Estimated by a model fitted to DFT

formula  space group  case  method  result
ZnTe  F-43m  Ta migration by the vacancy mechanism, zinc-blende, on Zn's site, paired with a vacancy of Zn, charge -1  ML-HSE06  diffusion barrier 1.6 eV
ZnSe  F-43m  interstitial titanium diffusion, zinc-blende, charge +1  surrogate r2SCAN  diffusion barrier 1.3 eV
rutile SnO2  -  -5 state of the Y_Sn-V_Sn pair  surrogate HSE06  diffusion barrier 2.74 eV
AlN  P63mc  vanadium migration by the interstitial mechanism, wurtzite, charge 0  ML-HSE06  migration barrier 1.57 eV
Al2O3  -  substitutional Sr on the Al sublattice diffusing with a Al vacancy with charge -4, corundum  ML-HSE06  activation energy for migration 2.71 eV
ZrSiO4  I41/amd  +1 state of the Ni interstitial, zircon-type  surrogate r2SCAN  kinetic barrier to long-range diffusion 0.32 eV
Si  Fd-3m  vacancy-mediated Sb_Si (V_Si partner), q = 0, diamond-cubic  ML-predicted HSE06  migration barrier 1.29 eV
BN  -  Be on B moving with a neighbouring V_B in the -4 charge state, zinc-blende  ML-predicted r2SCAN  migration barrier 2.92 eV
ZrO2  -  Ta interstitial carrying total charge +1, tetragonal  ML-predicted r2SCAN  migration barrier 1.89 eV
ZnO  P63mc  vacancy-mediated B diffusion, wurtzite, on Zn's site, paired with a vacancy of Zn, charge -1  ML-HSE06  migration barrier 2.12 eV
SiC  P63mc  nickel hopping via vacancies, 4H, on Si's site, paired with a vacancy of Si, charge +2  estimated r2SCAN  migration energy 5.02 eV
SiO2  -  Bi interstitial, q = +3, α-quartz  ML-r2SCAN  activation energy for migration 0.62 eV
rutile GeO2  -  -5 state of Ge-site In with an adjacent Ge vacancy  ML-predicted r2SCAN  kinetic barrier to long-range diffusion 2.51 eV
TiN  Fm-3m  K migration by the vacancy mechanism, rock-salt, on Ti's site, paired with a vacancy of Ti  ML-r2SCAN  hopping barrier for long-range diffusion 3.71 eV
β-Ga2O3  -  As_O + V_O complex [-1]  ML-estimated r2SCAN  migration energy 3.68 eV
zinc-blende ZnS  -  Ti_int with charge +3  ML-estimated HSE06  activation energy for migration 1.52 eV